Crystal	Theory	Remark	Conduction band step from NaTa0.25Sb0.75O3 to NaSbO3 [eV]
NaTa0.25Sb0.75O3/NaSbO3 on BaHf0.75Ge0.25O3(001)	an ML model of a dielectric-dependent hybrid + spin-orbit coupling	this method failed a lab check	-0.89